Estimated by a model fitted to DFT

Im-3m Nb(110) on F-43m InSb(110) | ML-r2SCAN+rVV10 (remark: this method failed a lab check: work of separation) | work of separation: 2.24 J/m²
Be(0001) on top of CaO(110) | ML-r2SCAN+rVV10 (remark: this method failed a lab check: a work of adhesion's change between two substrates) | work of separation: 1.83 J/m²
film of HoTe(100) on TbHg(100) | ML-r2SCAN+rVV10 | work of separation: 1.66 J/m²
film of YB2(10-11) on VB(010) | ML-r2SCAN+rVV10 | work of separation: 3.94 J/m²
Pnma SrHfO3(001) on Fd-3m MgRh2O4(110) | ML-r2SCAN+rVV10 | work of separation: 3.05 J/m²
film of HfRu(100) on Dy(0001) | ML-r2SCAN+rVV10 | work of separation: 4.11 J/m²
film of Ta2Se(001) on HoRh(100) | ML-r2SCAN+rVV10 | work of separation: 1.96 J/m²
film of V2B3(111) on Bi3Se4(0001) | ML-r2SCAN+rVV10 | work of separation: 1.53 J/m²
Fm-3m Co(111) on I-42d CuInS2(110) | ML-r2SCAN+rVV10 (remark: this method failed a lab check: work of separation) | work of separation: 1.9 J/m²
film of hexagonal CdS(11-20) on PbS(111) | ML-r2SCAN+rVV10 | work of separation: 0.4 J/m²
Mo(110) on top of B-terminated MgB2(10−14) | ML-r2SCAN+rVV10 (remark: this method has passed no lab check, and failed one on pairs that react) | work of separation: 3.44 J/m²
Zr(0001) on top of baddeleyite-type ZrO2(111) | ML-r2SCAN+rVV10 (remark: this method failed a lab check: a work of adhesion's change between two substrates) | work of separation: 2.31 J/m²
Pm-3m MgAg(100) on P42/mnm MgF2(100) | ML-r2SCAN+rVV10 (remark: this method failed a lab check: work of separation) | work of separation: 0.55 J/m²
film of WB(001) on K2Pt(110) | ML-r2SCAN+rVV10 (remark: this method failed a lab check: work of separation) | work of separation: 1.6 J/m²
Im-3m W(110) on P63/mmc Cr2AlC(0001) | ML-r2SCAN+rVV10 | work of separation: 5.85 J/m²
film of Pt(110) on NiSb(10-11) | ML-r2SCAN+rVV10 | work of separation: 3.55 J/m²